Output of a DFT surrogate for materials that may not exist:

We ran ML-r²SCAN+U+rVV10 on SrMnZnCoF10 [P21] and found that its effective mass of a hole (m*_h) is 18.3 m0.
We ran ML-r²SCAN on Bi2 Ca4 O9 [P2₁/c] and found that its elastic shear modulus is 59 GPa.
When a Co1 La3(101) slab [Pnma] is calculated with ML-r²SCAN, the specific surface energy is 0.75 J m⁻².
We ran ML-r²SCAN on MoN on 4H-SiC(0001) and found that its interface energy per unit area is -2.74 J m⁻².
When a Ca2 Cl3 F6 Tl3 V1(001) slab [Pnma] (from the bulk band edges) is calculated with ML-r²SCAN+rVV10, the E_vac − E_VBM is 3.62 eV.
We ran ML-r²SCAN on La2 O5 Th1 [R-3m] (temperature: 300 K) and found that its isotopically pure lattice thermal conductivity is 6.0 W/mK.
We ran ML-r²SCAN on N3 Ta2 V1 [Immm] and found that its intrinsic resistivity at 300 K is 27.8 μΩ-cm.
When Pt at infinite dilution in Rh [Fm-3m] is calculated with ML-r²SCAN, the ΔH_sol (elemental solute reference) is -0.08 eV.